Estimated by a model fitted to DFT

cubic NbRuSb (110) with an orthorhombic MoO3 (100) overlayer
functional: surrogate r2SCAN+rVV10
interfacial work of separation: 2.05 J/m^2

P21/c NdS2(100) on P4/nmm PrOCl(001)
functional: surrogate r2SCAN+rVV10
interfacial work of separation: 0.92 J/m^2